Compound & Symmetry & Theory & Remark & Result \\
\hline
orthorhombic Hf₂Ni₄Co₃ & Fdd2 & ML-r2SCAN & - & predicted bandgap 0.0 eV \\
rhombohedral ordered CdSe₀.₈S₀.₂ & R3m & ML-GW (G₀W₀@HSE06) & - & predicted bandgap 2.0 eV \\
orthorhombic Ba₃Y₁₅Ti₂Hg₁₀ & Pbca & ML-r2SCAN & - & r2SCAN plasma frequency 1.3 eV \\
orthorhombic Er₂TiO₅ & Cmc2₁ & ML-r2SCAN & - & bulk elastic modulus 156 GPa \\
Y2Fe4GaGe3 & P4mm & ML-r2SCAN+rVV10 & - & ΔHf -0.4 eV/atom \\
Zn(0001) on HfN(001) (rock salt structure) & - & ML-r2SCAN+rVV10 & this method failed a lab check & work of separation (WoS) 1.8 J/m² \\
Ba3AlAs3 & Pnma & ML-HSE06 & - & high-frequency relative permittivity 8 \\
monoclinic Ba₁₄CaZn₅Si₁₁ & Cm & ML-r2SCAN & - & shear elastic modulus 19 GPa \\
rhombohedral Ti₄GeB₄N & R3m & ML-r2SCAN & - & ΔHf -1.1 eV/atom \\
monoclinic NaDy₉Cd₆Hg₁₂ & C2/m & ML-r2SCAN+rVV10, quasi-harmonic to first order & - & r2SCAN-calculated average linear thermal expansivity at T = 300 K 17 ×10⁻⁶ K⁻¹ \\
a-Ge₁₅Se₆₄Si₂₁ & - & ML-r2SCAN+D3 & a learned potential made the glass & formation energy per atom -0.3 eV/atom \\
monolayer Bi2Te3 on Cd(0001) & - & ML-r2SCAN+rVV10 & - & ideal work of separation (unrelaxed) 0.5 J/m² \\